# Neural-network predictions (not first-principles results)

We ran ML-r²SCAN with HSE06 band edges on the H<sub>i</sub> defect in CuYO<sub>2</sub> (R-3m) (optimal growth conditions for forming the defect) (remark: further charges may be stable) and found that its formation energy with Fermi level in mid gap is 1.78 eV.

When the F<sub>i</sub> defect in RuK<sub>4</sub>F<sub>6</sub> (R-3c) (optimal growth conditions for forming the defect) is calculated with ML-r²SCAN with HSE06 band edges (remark: further charges may be stable), the formation energy with Fermi level in mid gap is 0.02 eV.